Approximate values from a learned model for known or invented materials (not simulated directly)

Calculations on amorphous hafnium lanthanum aluminum oxide (Hf₀.₄₈La₀.₄₃Al₀.₀₉O₁.₇₄) with ML-r²SCAN+rVV10 (remark: a learned potential made the glass) yield a ΔEf of -3.73 eV/atom.
Calculations on MoIr3 on β-Ga2O3(001) with ML-r²SCAN with HSE06 band edges (remark: this method failed a lab check) yield a Schottky barrier height for electrons of 0.85 eV.
With ML-DFT (r2SCAN), we obtain for the neutral Va_O defect in Magnéli phase V₆O₁₁ (O-rich) a formation energy E_f of 4.24 eV.
With ML-RPBE, we obtain for the (113) facet of tetragonal ScNb₅Cu₃ (No. 129) a hydrogen adsorption energy calculated with the RPBE functional of -0.90 eV.
Calculations on Pb in Ti at 700 K with ML-DFT (r2SCAN) yield a segregation free energy at grain boundaries (ΔF_seg) of -0.34 eV.
Calculations on neodymium diffusion via vacancies in C-type neodymium oxide (ion charge: 3, path: the easiest) with ML-r²SCAN on a learned potential's paths yield an activation energy for migration of 2.41 eV.
Calculations on amorphous Sb-Te-Nb (29 at.% Te and 22 at.% Nb, balance Sb) with ML-r²SCAN with HSE06's shift (remark: a learned potential made the glass; this method failed a lab check) yield a predicted E_Tauc of 0.92 eV.
With ML-DFT (r2SCAN), we obtain for Co₃Ti/a-SiO₂ (remark: a learned potential made the glass) an unrelaxed W_sep of 1.71 J m-2.